Learned estimates of DFT results for real and hypothetical materials:

monoclinic Po2O2(O2) (space group C2/m), (11-1) surface plane; ML-r²SCAN; VBM depth below vacuum: 5.62 eV
monoclinic Zn6Cd2Hg4Ge3Se6S12 (space group Cc), (100) surface plane; ML-r2SCAN+rVV10; surface energy per unit area: 0.49 J/m^2
argyrodite Ag7PSe6; ML-r²SCAN; electron effective mass: 0.182 m0
BaSnO3 (space group P212121), neutral Sn vacancy, Sn-rich; ML-r²SCAN; formation energy E_f: 8.51 eV